# Estimates from a network trained on simulations for known or invented materials

Al2BaSe2Te2 (Cccm, No. 66) was studied in ML-r2SCAN+rVV10, where its vibrational free energy (298 K) equals -36 meV/atom.

MnOBr2 (P21/c) was studied in ML-r2SCAN+U, where its vibrational free energy (298 K) equals -23 meV/atom.

CaGa2Ge4O12 (Cmme) was studied in ML-r²SCAN, where its vibrational free energy (298 K) equals 51 meV/atom.

CuLaBaS3 (Pnma, No. 62) was studied in ML-r²SCAN, where its vibrational free energy (298 K) equals -27 meV/atom.

Within ML-r²SCAN, MnBi4OSe6 (P63mc, No. 186) is found to have a vibrational free energy (298 K) of -54 meV/atom.

TiBaSi2O7 (Cmcm, No. 63) was studied in ML-r2SCAN+U, where its vibrational free energy (298 K) equals 60 meV/atom.

C13H12O2 (R-3m, No. 166) was studied in ML-r²SCAN, where its vibrational free energy (298 K) equals 191 meV/atom.

Within ML-r²SCAN, Hg2Sn3Cd4Ge3P12 (Imm2, No. 44) is found to have a vibrational free energy (298 K) of -16 meV/atom.

Nd4RhO7 (C2/m) was studied in ML-r²SCAN, where its vibrational free energy (298 K) equals 19 meV/atom.

Bi6TaSc5 (Cmcm, No. 63) was studied in ML-r²SCAN, where its vibrational free energy (298 K) equals -47 meV/atom.

Within ML-r²SCAN, Sn3Zn8TiO16 (P1, No. 1) is found to have a vibrational free energy (298 K) of 34 meV/atom.

Within ML-r²SCAN, ZrHfGd4Ca2O12 (R3, No. 146) is found to have a vibrational free energy (298 K) of 25 meV/atom.

Cr2TiS4 (C2/m) was studied in ML-r²SCAN, where its vibrational free energy (298 K) equals 12 meV/atom.

Within ML-r²SCAN, CoBaN3 (C2/m, No. 12) is found to have a vibrational free energy (298 K) of 32 meV/atom.

BaPbTe2O6 (C2/c, No. 15) was studied in ML-r²SCAN, where its vibrational free energy (298 K) equals 2 meV/atom.

Mg5GdSr5NaO12 (P21/m, No. 11) was studied in ML-r²SCAN, where its vibrational free energy (298 K) equals 25 meV/atom.